Surrogate-model predictions

[surrogate r²SCAN+rVV10] Ni3S2(10-11) [R32]/Si(100) [Fd-3m] interface (remark: this method failed a lab check: work of separation): work of separation = 2.31 J/m²